Approximate values: calculated results with some random noise added.

In the approximate r²SCAN description of the As_Ga–Zn_Ga pair in zincblende GaAs, the (+/0) thermodynamic transition level above the valence band edge is 1.2 eV.
Going by approximate r²SCAN, the (+/0) thermodynamic transition level above the valence band edge for the Ga_Hf–Y_Hf pair in ordered Hf0.5Zr0.5O2 (Pc, ordered alloy phase) (remark: the host may rearrange around Ga_Hf–Y_Hf(+1); the host may rearrange around Ga_Hf–Y_Hf(0)) should be about 0.3 eV.
For the (2+/+) thermodynamic transition level above the valence band edge of the F_O–V_O pair in rhombohedral LaAlO3, approximate HSE yields about 3.72 eV.
Our approximate HSE estimate of the (+/0) thermodynamic transition level above the valence band edge for O_i in monoclinic HfO2 (P2_1/c) is 1.20 eV.
The predicted (4+/3+) thermodynamic transition level above the valence band edge for the V_O–V_O pair in cubic Sc2O3, using approximate PBE0, is 3.9 eV.
The approximate PBE0 prediction for the (2-/3-) thermodynamic transition level above the valence band edge of the Na_Zn–V_Zn pair in B4 ZnO is 2.4 eV.
For C on O's site next to interstitial Cu in α-Al2O3 (R-3c) (remark: a level of C_O–Cu_i may be missing), the (+/0) thermodynamic transition level above the valence band edge at the approximate HSE level of theory is about 3.65 eV.
For Fe on Ga's site in beta-Ga2O3 (C2/m), approximate HSE gives the (0/-) thermodynamic transition level above the valence band edge as about 3.5 eV.
The (0/-) thermodynamic transition level above the valence band edge that approximate HSE assigns to Ga on As's site next to interstitial Li in zinc-blende GaAs (F-43m) is 0.24 eV.
The approximate PBE0 functional places the (-/3-) thermodynamic transition level above the valence band edge for the Al_Zr–Ca_Zr pair in monoclinic ZrO2 (P2_1/c) (remark: the host may rearrange around Al_Zr–Ca_Zr(-1)) at 2.40 eV.
Approximate r²SCAN predicts the (0/-) thermodynamic transition level above the valence band edge for the Al_Si–Sn_Si pair in c-Si (remark: Al_Si–Sn_Si(0) may not be converged) to be 0.27 eV.
Using approximate HSE, we find that the (+/0) thermodynamic transition level above the valence band edge for the Hf_Si–Sn_Si pair in alpha-quartz SiO2 is 0.05 eV.
Approximate HSE | the La_Zr–N_O pair in ordered Hf0.5Zr0.5O2 (Pc, ordered alloy phase) (remark: the host may rearrange around La_Zr–N_O(+6); La_Zr–N_O(+6) may not be converged; La_Zr–N_O(+4) has rearranged away from the named sites; La_Zr–N_O(+4) may not be converged) | (6+/4+) thermodynamic transition level above the valence band edge | about 0.35 eV
